Estimates, from a fitted model

ML-estimated thermal conductivity [W/m·K]
AlSe is 14.3
P₂Na₁₀S₄N₂Se is 1.28
TaGeSe is 9.4
Si3PdAs4 is 6.6
Cs₅FeP₅O₁₃Cl₆ is 1.23
Dy₃NbS₇ is 0.84
Na₂ZnS₂ is 2.14
Ba₂NdB₃O₈ is 1.78
KGdSiS₄ is 1.29
Cu₃SbSc₃.₃Se₀.₇ (P-43m, #215) is 14.7
Sr₂Cu₆Sb₅ is 24.9
Y3Ga5Te12 is 1.03
TbSc0.3Fe0.7O3 is 3.64
RbY₀.₁Lu₀.₉F₄ is 1.81
ScNiAs is 5.4
Ag3NbS3.68Te0.32 is 0.68
Ca₂Ir₄O₉ is 7.8
Ba₂Bi₀.₈₄As₁.₁₆Se₅ is 0.480
Eu₃Bi₂F₁₅ is 1.57
NaFe0.76Cu0.24P is 4.95
Ce₀.₅Mn₀.₅B₆.₂ is 16.0
ZnSnP₀.₆₅As₁.₃₅ is 2.89
Pr3Ga5O12 is 6.4
Al₅Fe₃O₁₂ is 9.1
Br₃I (P-1, #2) is 0.77
Zn₀.₃₅₇Cd₀.₃₅₇Ga₀.₁₉₅S (F-43m, #216) is 3.11
P0.9958Se0.0042 is 21.9
CuGeO₂ is 5.4
SrSnS₃BiF (P4/nmm, #129) is 0.75
SrCu2As2O8 is 2.60
Ba₂Cd₂P₃ is 1.60
LaNbSiO₆ is 2.50